# Learned estimates of DFT results for possibly hypothetical materials (not simulated directly)

Ga10PdPtSc12 (space group P-3m1, no. 164) by ML-DFT-r2SCAN -> imaginary dielectric function ε2(633 nm) 21.6
Cu2Ge4La3Ni2 (space group Immm, no. 71) by ML-DFT-r2SCAN -> imaginary dielectric function ε2(633 nm) 12.5
GePt8Zn2 (space group C2/m, no. 12) by ML-DFT-r2SCAN -> imaginary dielectric function ε2(633 nm) 24.6
Fe3Ni12Pt6Rh (space group Cm, no. 8) by ML-DFT-r2SCAN -> imaginary dielectric function ε2(633 nm) 29.5